# Properties predicted by machine learning for known or invented materials (not first-principles results)

ML-r2SCAN meta-GGA run on SrLa2Fe6Si6 in I4/mmm finished: bare plasma frequency ω_pl = 1.85 eV
ML-r2SCAN meta-GGA run on Y4UIn3Rh3 in P-1 finished: bare plasma frequency ω_pl = 2.01 eV
ML-r2SCAN meta-GGA run on LiHg2 in Imma finished: bare plasma frequency ω_pl = 5.97 eV
ML-r2SCAN meta-GGA run on Ba4RhPt in P2_1/c finished: bare plasma frequency ω_pl = 1.92 eV
ML-r2SCAN meta-GGA run on Zr8Ti2Al2S19 in R3 finished: bare plasma frequency ω_pl = 0.95 eV
ML-r2SCAN meta-GGA run on YFe2GeC in Cmcm finished: bare plasma frequency ω_pl = 2.05 eV
ML-r2SCAN meta-GGA run on ZrRhGe2 in Pbam finished: bare plasma frequency ω_pl = 2.67 eV
ML-r2SCAN meta-GGA run on HfZr2Rh4Sb4 in Pm finished: bare plasma frequency ω_pl = 1.95 eV
ML-r2SCAN meta-GGA run on NbPGa in P-6m2 finished: bare plasma frequency ω_pl = 4.51 eV
ML-r2SCAN meta-GGA run on EuYAu2Ge2 in P-3m1 finished: bare plasma frequency ω_pl = 2.78 eV
ML-r2SCAN meta-GGA run on Sr6ScH12 in R-3 finished: bare plasma frequency ω_pl = 1.48 eV
ML-r2SCAN meta-GGA run on Zr2RuGe2 in C2/m finished: bare plasma frequency ω_pl = 2.58 eV
ML-r2SCAN meta-GGA run on SrPt2PdGa in I-4m2 finished: bare plasma frequency ω_pl = 4.20 eV
ML-r²SCAN+U+rVV10 run on Mn12ClO21F2 in P-3 finished: bare plasma frequency ω_pl = 0.95 eV
ML-r2SCAN meta-GGA run on Ti5C4O2 in C2/m finished: bare plasma frequency ω_pl = 2.90 eV
ML-r2SCAN meta-GGA run on LaPt2Ga in P6_3/mmc finished: bare plasma frequency ω_pl = 4.86 eV